Surrogate-model predictions

Crystal  Theory  Remark  Work of separation [J/m^2]
Fm-3m LaMg3(110) on R-3c InF3(10-14)  ML-r2SCAN+rVV10  this method failed a lab check: work of separation  4.51
Pd3Sn(111) (Pm-3m)/MgBr2(0001) (P-3m1) stack  ML-r2SCAN+rVV10  this method failed a lab check: work of separation  0.38
GdSb(100) (Fm-3m)/LaZn(111) (Pm-3m) stack  ML-r2SCAN+rVV10  -  1.86
P212121 BaGeO3(001) on P212121 BaSiO3(001)  ML-r2SCAN+rVV10  -  1.21
TiN(100) (Fm-3m)/CrN(100) (Fm-3m) stack  ML-r2SCAN+rVV10  this method failed a lab check: work of separation  4.05
Ni2Ge(100) (Pnma)/PdSi(011) (Pnma) stack  ML-r2SCAN+rVV10  -  2.54
Tl(0001)/NaCl(001)  ML-r2SCAN+rVV10  this method failed a lab check: a work of adhesion's change between two substrates  0.3
Co(0001)/Ta-terminated Ta2B(001)  ML-r2SCAN+rVV10  this method has passed no lab check, and failed one on pairs that react  5.13